Surrogate-model predictions

[ML-estimated r2SCAN+rVV10] cubic Cu3VS4 (110)/cubic BaF2 (110) interface: W_sep = 0.6 J m-2
[ML-estimated r2SCAN+rVV10] cubic ZrRh3 (111)/tetragonal NdSF (001) interface (remark: this method failed a lab check: work of separation): W_sep = 2 J m-2
[ML-estimated r2SCAN+rVV10] cubic Pd3Sn (111)/trigonal SrMg2Sb2 (0001) interface (remark: this method failed a lab check: work of separation): W_sep = 1.4 J m-2
[ML-estimated r2SCAN+rVV10] CuZn(110) on MoO3(100) (molybdite structure) (remark: this method failed a lab check: a work of adhesion's change between two substrates): W_sep = 0.8 J m-2
[ML-estimated r2SCAN+rVV10] cubic SrPd2 (100)/tetragonal TiGa3 (001) interface: W_sep = 2.9 J m-2
[ML-estimated r2SCAN+rVV10] cubic Cu (100)/cubic LiZnN (100) interface (remark: this method failed a lab check: work of separation): W_sep = 1.8 J m-2
[ML-estimated r2SCAN+rVV10] Imm2 Cu2SnTe3(010) on P21/m MoTe2(001): W_sep = 0.3 J m-2
[ML-estimated r2SCAN+rVV10] I4/mmm In(001) on Fm-3m CaS(100) (remark: this method failed a lab check: work of separation): W_sep = 0.5 J m-2
[ML-estimated r2SCAN+rVV10] hexagonal NbN (10-10)/tetragonal Ta5Ge3 (110) interface: W_sep = 3.3 J m-2
[ML-estimated r2SCAN+rVV10] Pm-3m ZrRu(111) on I4/mmm Y2BiO2(101): W_sep = 2.3 J m-2
[ML-estimated r2SCAN+rVV10] cubic HoMg (110)/orthorhombic CaTi2O4 (001) interface: W_sep = 2 J m-2
[ML-estimated r2SCAN+rVV10] P42/mnm RuO2(100) on P63/mmc NbSe2(0001): W_sep = 0.4 J m-2
[ML-estimated r2SCAN+rVV10] P4/nmm ZrSiSe(001) on P63/mmc Mg(0001): W_sep = 0.7 J m-2
[ML-estimated r2SCAN+rVV10] tetragonal Nb3Si2 (100)/cubic YN (100) interface (remark: this method failed a lab check: work of separation): W_sep = 2.5 J m-2
[ML-estimated r2SCAN+rVV10] Pm-3m BaNbO3(100) on C2/m Ni3Sn4(001): W_sep = 1.6 J m-2
[ML-estimated r2SCAN+rVV10] P-3m1 Ti2O(10-10) on Fm-3m YN(100) (remark: this method failed a lab check: work of separation): W_sep = 2 J m-2
[ML-estimated r2SCAN+rVV10] cubic Nb (111)/cubic Si (100) interface (remark: this method failed a lab check: work of separation): W_sep = 4.3 J m-2
[ML-estimated r2SCAN+rVV10] Pmmn Cu3Sn(001) on Fm-3m LiI(100) (remark: this method failed a lab check: work of separation): W_sep = 0.3 J m-2
[ML-estimated r2SCAN+rVV10] hexagonal ZrTe (10-10)/tetragonal MnIr (110) interface: W_sep = 2 J m-2
[ML-estimated r2SCAN+rVV10] hexagonal MoC (10-10)/cubic LiF (100) interface (remark: this method failed a lab check: work of separation): W_sep = 0.4 J m-2
[ML-estimated r2SCAN+rVV10] hexagonal TiSe (10-10)/tetragonal AgInSe2 (101) interface (remark: this method failed a lab check: work of separation): W_sep = 0.8 J m-2
[ML-estimated r2SCAN+rVV10] cubic AcH2 (110)/orthorhombic LaYO3 (001) interface (remark: this method failed a lab check: work of separation): W_sep = 1.3 J m-2
[ML-estimated r2SCAN+rVV10] hexagonal Y5Si3 (0001)/hexagonal Ta3AlC2 (0001) interface: W_sep = 3.8 J m-2
[ML-estimated r2SCAN+rVV10] tetragonal TaNi2 (112)/tetragonal AgGaTe2 (110) interface (remark: this method failed a lab check: work of separation): W_sep = 2.2 J m-2